A fitted model's guesses for materials that may not exist

ML-DFT (r2SCAN) run on Ba₂CuIn₃Sn₄ in P4̄m2, tetragonal finished: imaginary part of the interband dielectric function at 3 eV = 15.4
ML-r2SCAN+rVV10 with HSE06 band edges run on ZnP₁₀ in Pmc2₁, orthorhombic, C replacing P (CP) (remark: further charges may be stable) finished: (+/0) defect level below the bottom of the conduction band = 1.77 eV